This document contains no calculations or measurements, only machine-learned estimates of what each named method would give. Some random noise has been added.

For As at a site normally held by Si at the boundary between SiGe(100) and a film of Cr (bcc) (remark: an idealized interface), the interfacial segregation energy at the estimated r²SCAN level of theory is -1.2 eV.
For Sb on the Si sublattice at the interface of W on Si(110) (remark: an idealized interface), the bulk-to-interface segregation energy expected from estimated r²SCAN is -0.8 eV.
This section concerns a Na atom occupying a Ga lattice site complexed with Li in an interstitial position (Na_Ga–Li_i) in GaN, whose binding energy (positive if they attract) (between neutral defects) in estimated HSE06 is 3.7 eV.
Estimated r²SCAN puts the interfacial work of separation (both surfaces relaxed, impurity retained by the one that binds it more strongly) for Sn(100) on ReB2(11-20) with an amount of S equivalent to 0.75 ML where the two meet (remark: not checked against measurements) at 0.4 J m⁻².
Turning to a single Li adatom and the Te vacancy side by side in 1L MoTe2, the estimated HSE06 pair binding energy (neutral charge states, negative if unbound) amounts to 1.7 eV.
The association energy for neutral pair from neutral constituents (positive if bound) for a Ru–Ga defect pair (Ru_i–Ga_Ge) in tetragonal GeO2, according to estimated HSE06, is 3.7 eV.
With estimated r²SCAN, the relaxed work of separation (impurity left on the energetically preferred surface) for the Ga(010)/AlF3(10-10) interface with 6.7 atoms/nm² of B (remark: not checked against measurements) is 0.2 J m⁻².
Q: What is the estimated r²SCAN bulk-to-interface transfer energy (dopant energy at the best interface site minus that in the semiconductor) for Bi on the Si sublattice located at the Si(100)/Ti3Cu4 boundary (remark: an idealized interface)? A: about -0.9 eV.
Next is a layer of Co(0001) on a substrate of Ti-ended PbTiO3(100) with 6.1e14 Cr atoms per square centimetre sandwiched between them (remark: not checked against measurements), where estimated r²SCAN puts the relaxed separation work (lower of the values for leaving the impurity on the film or on the substrate) at about 2.4 J m⁻².
In this work, the binding energy (positive if they attract) (between neutral defects) for H replacing O adjacent to a F interstitial (H_O–Fᵢ) in α-SnO (P4/nmm, #129) at the estimated HSE06 level is 1.2 eV.
Density functional theory with estimated HSE06 puts the pairing energy (neutral pair from neutral constituents, isolated defects minus complex) for W at an interstitial site next to Cu at an interstitial site in zinc blende SiGe (an ordered alloy) at 0.77 eV.
The estimated HSE06 value of the binding energy Eb (positive = bound) for neutral defects for the Cd_Ge–Pt_Ge complex in diamond-cubic germanium (Fd-3m) is 0.5 eV.
Estimated HSE06 puts the defect-defect binding energy for a complex of the Be-on-Mo substitution and one Sb atom in place of a host Se atom at nearest-neighbour separation in 1L MoSe2 (remark: all defects neutral) at 1.1 eV.
Evaluating the relaxed separation work for RuAl(110) in contact with W-ended WC(0001) across an interface containing N at a coverage of 0.71 ML (remark: this method has passed no lab check, and failed one on pairs that react) with estimated r²SCAN+rVV10 gives 2.6 J m⁻².
Our estimated r²SCAN estimate of the relaxed adhesion energy (work per area to split the interface, minimized over which surface keeps the impurity) for In(101) bonded to NiSi(011) with C at an areal density of 11.1 nm^-2 in between (remark: not checked against measurements) is 0.82 J m⁻².
Based on estimated r²SCAN, the interfacial work of separation (both surfaces relaxed, impurity retained by the one that binds it more strongly) for WSi2(001) coated with TiN(001), with O at a coverage of 0.20 ML at the boundary (remark: not checked against measurements) is estimated at about 1.6 J m⁻².
The impurity-modified work of separation for Ir(111)/YF3(111) with N at 0.44 monolayer coverage between film and substrate (remark: this method failed a lab check: a work of adhesion's change between two substrates), according to estimated r²SCAN+rVV10, is 0.6 J m⁻².
